Machine-learned estimates follow: all values approximate what the named method would give, and none is a calculation or measurement. Some random noise has been added.

What does ML-predicted r²SCAN give for the interface segregation energy of Ta at an interstitial site at the interface between Mo and Si (111) (remark: an idealized interface)? -3.03 eV.
ML-predicted r²SCAN+rVV10 puts the impurity-modified work of separation for the TiAl (101)/TaB (111) (CrB structure) interface with B at a dose of 1.1e15 cm^-2 (remark: this method has passed no lab check, and failed one on pairs that react) at 4.25 J/m2.
The ML-predicted r²SCAN functional places the bulk-to-interface segregation energy for B on the Si sublattice in the interfacial region of Mg/SiGe (001) (remark: an idealized interface) at about -1.2 eV.
Based on ML-predicted HSE06, the E_bind (neutral defects, energy cost of separating the pair) for the complex formed by F replacing O and a Pt interstitial in zircon (ZrSiO4) is estimated at 0.9 eV.
ML-predicted r²SCAN predicts the interfacial segregation energy (energy at the preferred interface site, taking the semiconductor interior as zero) for an interface between Na and SiGe (001) containing one N atom in an interstitial position (remark: an idealized interface) to be -1.4 eV.
Note that the ML-predicted HSE06 E_bind for neutral pair from neutral constituents (energy released on pairing) for Li on Si's site next to Sn on Ge's site in zinc-blende SiGe (F-43m, an ordered alloy) is 0.88 eV.
The ML-predicted r²SCAN work of separation after relaxation for the Cu (001)/TiSi-ended Ti5Si3 (10-11) (Mn5Si3 structure) interface with F impurities at 1.1e15 cm⁻² (remark: not checked against measurements) is 0.34 J/m2.
Within the ML-predicted r²SCAN approximation, the impurity-modified work of separation for LaPO4 (010) (monazite structure) covered first with O impurities at 1.2e15 cm⁻² and then with W (110) (remark: not checked against measurements) takes the value 0.5 J/m2.
In this work, the bulk-to-interface transfer energy (dopant energy at the best interface site minus that in the semiconductor) for interstitial F placed at the Mo8P5-on-Ge (001) interface (remark: an idealized interface) at the ML-predicted r²SCAN level is -1.0 eV.
ML-predicted r²SCAN | a substitutional S atom where Nb4N5 meets Si (001) (remark: an idealized interface) | dopant segregation energy | about -1.8 eV
The sequential binding energy (energy with which the preformed neutral cluster holds one further neutral interstitial) obtained with ML-predicted HSE06 for a cluster of two Be substituted next to a vacancy in Si (silicon) with a single Mo interstitial attached is 2.49 eV.
For the Ca$_\text{Be}$-Pd$_\text{i}$ associate in wurtzite BeO, we find the ML-predicted HSE06 complex binding energy for neutral pair from neutral constituents (energy released on pairing) to be 0.76 eV.
The value we adopt for the ML-predicted r²SCAN work of separation (relaxed separated slabs minus the joined interface, per unit area, with the impurity on its preferred side) of a film of Ni (001) on TaN (001) (rock salt structure) with S at a dose of 4.2e14 cm^-2 at the interface (remark: not checked against measurements) is 1.52 J/m2.
In this work, the minimum segregation energy (interface minus semiconductor interior, at the most favourable site) for Nb at an interstitial site in the interfacial region of Hf5Si3/Si (111) (remark: an idealized interface) at the ML-predicted r²SCAN level is -2.5 eV.
System: the Bi (0001)-on-YB6 (111) (calcium hexaboride structure) interface carrying 8.7 atoms/nm² of Cl (remark: not checked against measurements); functional: ML-predicted r²SCAN; separation energy per unit area (after relaxation, impurity kept on the side that minimizes the energy): about 0.1 J/m2.
The short answer is that the ML-predicted HSE06 binding energy (positive if they attract) (between neutral defects) for the vacancy-Mg pair (V_Si–Mg_Si) in zinc-blende Si0.5Ge0.5 (#216, ordered arrangement of the alloy atoms) is 2.1 eV.
The binding energy (positive if they attract) (between neutral defects) for a defect pair of B at the In position and a Pd interstitial defect in bixbyite In$_{2}$O$_{3}$, according to ML-predicted HSE06, is 2.02 eV.
